Estimated by a model fitted to DFT

Compound & Space group & Case & Method & Remark & Result \\
\hline
zinc-blende ZnTe & - & diffusion of interstitial Sn, q=+2 & ML-predicted DFT (r2SCAN) & - & migration barrier 1.05 eV \\
θ-aluminum(III) oxide & C2/m & N–Be defect pair (N_O–Be_Al) & ML-estimated hybrid DFT (HSE06) & shallow levels aren't counted & transition level ε(+4/+3) measured from the VBM 0.36 eV \\